Approximate values: calculated results with some random noise added.

Approximate r²SCAN | La in Ni at 900 K | free energy of segregation to grain boundaries | -2.17 eV
Turning to Ta in W at 650 K, the approximate r²SCAN free energy of segregation to grain boundaries amounts to 0.12 eV.
Evaluating the free energy of segregation to grain boundaries for Hf in Al at 650 K with approximate r²SCAN gives -0.22 eV.
Property: free energy of segregation to grain boundaries; system: Li in Co at 450 K; approximate r²SCAN value: about -0.3 eV.
For Br-doped Ni at 500 K, the free energy of segregation to grain boundaries at the approximate r²SCAN level of theory is -1.0 eV.
For reference, the approximate r²SCAN free energy of segregation to grain boundaries for C-doped Pd at 900 K is -0.04 eV.
The free energy of segregation to grain boundaries for C-doped W at 700 K, according to approximate r²SCAN, is -2.8 eV.
[approximate r²SCAN] The free energy of segregation to grain boundaries for Si in Al at 650 K is about -0.42 eV.
Result for P in Pd at 400 K, approximate r²SCAN level, free energy of segregation to grain boundaries: -1.5 eV.
Next is Au in Ni at 400 K, where approximate r²SCAN puts the free energy of segregation to grain boundaries at about -0.72 eV.
Approximate r²SCAN free energy of segregation to grain boundaries for Mo-doped Ni at 400 K: about -0.24 eV.
Within the approximate r²SCAN approximation, the free energy of segregation to grain boundaries for Sr in Cu at 700 K takes the value about -2.2 eV.
We report the approximate r²SCAN free energy of segregation to grain boundaries for Au-doped Rh at 600 K as about -0.51 eV.
The approximate r²SCAN prediction for the free energy of segregation to grain boundaries of Ga-doped Ru at 800 K is about -0.40 eV.
The approximate r²SCAN data give the free energy of segregation to grain boundaries for vanadium-doped W at 850 K as about -0.13 eV.
If you need the free energy of segregation to grain boundaries for Pd-doped Cu at 550 K, approximate r²SCAN gives -0.08 eV.
